Estimates, from a fitted model

Table. ML-estimated thermal conductivity [W/(cm K)].
Pr2S2O 0.0209
Nb3ErS6 0.0390
Na4Mn9Sb9 0.0298
Ag5SbSe2S2 0.00218
Cs2Se2O5 0.0101
Pd2CuAs (Cmcm) 0.163
Sr6NbSn2Cl6 0.0131
V2PtO7 0.076
Sn0.98Pb0.02 0.360
Sr2MnO0.95Br3.05 0.0113
BaCd1.9Be0.1As2 0.0205
SnRhS 0.075
Cs4Ti3Se14 0.0064
Zn0.86Hg0.14Se 0.0204
Zn4PtSeO9 0.0242
Sm3Al0.5Sc4.5O12 0.0284